Formula  Space group  Method  Mean interband ε2 from 800 to 2500 nm
ZrScSi14  P4/mmm  ML-DFT-r2SCAN  44.8